# Estimates from a network trained on simulations for possibly hypothetical materials (not first-principles results)

We ran ML-r²SCAN on the Y-In compound YIn6 (P4/nbm, No. 125) and found that its bare plasma frequency ω_pl is 4.3 eV.
When the Ba-Au-Ga-Al compound Ba2Au3Ga4Al (P-4m2, No. 115) is calculated with ML-r²SCAN, the bare plasma frequency ω_pl is 4.4 eV.
When La6PuZn2Bi2PSe3 (I4/mmm, No. 139) is calculated with ML-r2SCAN+rVV10, the bare plasma frequency ω_pl is 1.8 eV.
When the Ca-Mn-Al compound CaMn5Al13 (P6/mmm, No. 191) is calculated with ML-r²SCAN, the bare plasma frequency ω_pl is 2.5 eV.
When the Ca-Ag-Al compound Ca3Ag2Al9 (Immm, No. 71) is calculated with ML-r²SCAN, the bare plasma frequency ω_pl is 3.9 eV.
When the manganese ruthenium germanide MnRu4Ge3 (I4/mmm, No. 139) is calculated with ML-r²SCAN, the bare plasma frequency ω_pl is 4.2 eV.
We ran ML-r²SCAN on the Ba-Pd-Sn compound Ba12Pd6Sn (Im-3, No. 204) and found that its bare plasma frequency ω_pl is 1.4 eV.
When the Y-Ru-Ga compound YRu4Ga3 (R-3m, No. 166) is calculated with ML-r²SCAN, the bare plasma frequency ω_pl is 4.1 eV.